Output of a DFT surrogate for possibly hypothetical materials:

* (011̄4) BaThV₂O₈ surface [P3̄m1]: ML-r2SCAN meta-GGA ionization potential 7.03 eV
* Ga5Ge [Cmmm]: ML-r2SCAN meta-GGA plasma energy 9.91 eV
* Ca₃CoMnO₆ [C2/c]: ML-r2SCAN+U electron effective mass m* 6.1 mₑ
* (112̄1) PbGe₂Te₃ surface [P3m1], from the bulk band edges: ML-HSE06 hybrid DFT ionization potential 4.75 eV
* SrBiTaO6 [P-31c]: ML-HSE06 hybrid DFT optical dielectric constant 3.89
* monolayer arsenene on Ni(100): ML-r2SCAN+rVV10 unrelaxed W_sep 2.05 J m⁻²
* BaCuSF [P4/nmm], Ni_Cu center: ML-HSE06 hybrid DFT (remark: further charges may be stable) E(+1/0) - E_VBM 0.75 eV
* AlP/ZnTe₀.₂₅Se₀.₇₅ interface, coherently strained to (001)-oriented AlAs₀.₆₈₇₅P₀.₃₁₂₅: ML-HSE06+SOC (remark: this method failed a lab check) conduction-band offset (ZnSe₀.₇₅Te₀.₂₅ minus AlP) 0.40 eV